Formula, Space group, Case, Theory, Remark, Result
ZrNbZn, #164, "V(Zr) migration, path: the easiest", ML-r2SCAN on a learned potential's paths, -, migration energy 0.71 eV
molybdenum(100)/single-layer indium monoselenide, -, -, ML-r2SCAN+rVV10 with HSE06 band edges, this method failed a lab check, electron barrier height 1.05 eV
crystalline Mo on amorphous HfSiO4 with 4.5 O/nm² between them, -, -, ML-r2SCAN, a learned potential made the glass, unrelaxed work of separation 1.33 J/m²
MgGe2VO7, C2, -, ML-HSE06, -, ε∞ 3.76